Estimated by a model fitted to DFT

orthorhombic MgB<sub>7</sub> (001) on top of tetragonal PtS (110) by ML-r²SCAN+rVV10 => work of separation (WoS) 2.6 J m-2
palmierite-type Ba<sub>3</sub>P<sub>2</sub>O<sub>8</sub> (0001) on top of cubic GaP (110) by ML-r²SCAN+rVV10 => work of separation (WoS) 0.3 J m-2
P6/mmm MgB2(10-11) on Pm-3m PdCu3(111) by ML-r²SCAN+rVV10 => work of separation (WoS) 3.1 J m-2
P6/mmm YGa2(10-11) on Cmcm ZrSi(001) by ML-r²SCAN+rVV10 => work of separation (WoS) 2.1 J m-2
tetragonal Ta<sub>2</sub>Ni (110) on top of WC-type MoP (10-11) by ML-r²SCAN+rVV10 => work of separation (WoS) 5 J m-2
cubic PbTe (110) on top of trigonal SnSe<sub>2</sub> (0001) by ML-r²SCAN+rVV10 => work of separation (WoS) 0.4 J m-2
cubic Mo<sub>3</sub>Ge (100) on top of antifluorite Na<sub>2</sub>Te (110) by ML-r²SCAN+rVV10 (remark: this method failed a lab check: work of separation) => work of separation (WoS) 1.2 J m-2
P63/mmc Er(10-10) on Pm-3m NdCd(100) by ML-r²SCAN+rVV10 => work of separation (WoS) 2.2 J m-2
hexagonal NbSe<sub>2</sub> (0001) on top of orthorhombic Cu<sub>2</sub>GeTe<sub>3</sub> (101) by ML-r²SCAN+rVV10 => work of separation (WoS) 0.6 J m-2
Fm-3m ThGe(100) on R-3m RbSmO2(0001) by ML-r²SCAN+rVV10 (remark: this method failed a lab check: work of separation) => work of separation (WoS) 0.3 J m-2
marcasite-type NiSb<sub>2</sub> (010) on top of monoclinic Pt<sub>3</sub>Si (110) by ML-r²SCAN+rVV10 => work of separation (WoS) 2 J m-2
tetragonal Ta<sub>3</sub>B<sub>2</sub> (110) on top of rhombohedral PdCoO<sub>2</sub> (0001) by ML-r²SCAN+rVV10 => work of separation (WoS) 5.7 J m-2
Pnma TiB(101) on Fm-3m Cu(111) by ML-r²SCAN+rVV10 => work of separation (WoS) 3.6 J m-2
FeB-type HfSi (210)/Ca (111) interface by ML-r²SCAN+rVV10 (remark: this method has passed no lab check, and failed one on pairs that react) => interfacial cleavage energy 1.9 J m-2
γ′-Cu<sub>3</sub>Al (100) on top of cubic RuAl (100) by ML-r²SCAN+rVV10 => work of separation (WoS) 4.2 J m-2
Im-3m Fe(110) on Pnma Pt3Ge2(001) by ML-r²SCAN+rVV10 => work of separation (WoS) 3 J m-2
tetragonal Zr<sub>5</sub>Te<sub>4</sub> (110) on top of orthorhombic Li<sub>2</sub>PdO<sub>2</sub> (001) by ML-r²SCAN+rVV10 (remark: this method failed a lab check: work of separation) => work of separation (WoS) 1 J m-2
Fm-3m NbC(100) on Pnma ZrGe(110) by ML-r²SCAN+rVV10 => work of separation (WoS) 2 J m-2
tetragonal SrMoO<sub>4</sub> (001) on top of cubic Cu<sub>3</sub>NbSe<sub>4</sub> (100) by ML-r²SCAN+rVV10 => work of separation (WoS) 0.6 J m-2
ε-Cu<sub>15</sub>Si<sub>4</sub> (110) on top of CsCl-type NdHg (110) by ML-r²SCAN+rVV10 => work of separation (WoS) 2.4 J m-2
tetragonal TiAl (101) on top of hexagonal Pd<sub>2</sub>Ge (10-10) by ML-r²SCAN+rVV10 => work of separation (WoS) 3.5 J m-2
defect chalcopyrite ZnIn<sub>2</sub>Se<sub>4</sub> (100) on top of cubic NaBr (100) by ML-r²SCAN+rVV10 => work of separation (WoS) 0.2 J m-2
orthorhombic LaRh (010) on top of tetragonal La<sub>2</sub>O<sub>2</sub>Te (102) by ML-r²SCAN+rVV10 (remark: this method failed a lab check: work of separation) => work of separation (WoS) 0.9 J m-2
TiSi<sub>2</sub> (010) [Cmcm] on top of C15 HfMo<sub>2</sub> (100) by ML-r²SCAN+rVV10 => work of separation (WoS) 4.2 J m-2
hexagonal Ru<sub>2</sub>B<sub>3</sub> (10-12) on top of orthorhombic LaRh (010) by ML-r²SCAN+rVV10 => work of separation (WoS) 3 J m-2
rhombohedral Ni<sub>3</sub>Se<sub>2</sub> (10-11) on top of hexagonal InN (11-20) by ML-r²SCAN+rVV10 (remark: this method failed a lab check: work of separation) => work of separation (WoS) 1.7 J m-2
fcc Ag (110) on top of orthorhombic AgCuS (010) by ML-r²SCAN+rVV10 (remark: this method failed a lab check: work of separation) => work of separation (WoS) 1.2 J m-2
hexagonal ZrB<sub>2</sub> (10-11) on top of rutile RuO<sub>2</sub> (100) by ML-r²SCAN+rVV10 => work of separation (WoS) 4.3 J m-2
tetragonal YSi<sub>2</sub> (001) on top of cubic LaZn (100) by ML-r²SCAN+rVV10 => work of separation (WoS) 2.6 J m-2
Fm-3m Rh(100) on P-31m SrSb2O6(10-12) by ML-r²SCAN+rVV10 (remark: this method failed a lab check: work of separation) => work of separation (WoS) 1.8 J m-2
P63/mmc Hf2S(0001) on Pnma TiB(210) by ML-r²SCAN+rVV10 => work of separation (WoS) 3.8 J m-2
rhombohedral InSe (0001) on top of rhombohedral CaPtF<sub>6</sub> (01-12) by ML-r²SCAN+rVV10 => work of separation (WoS) 0.2 J m-2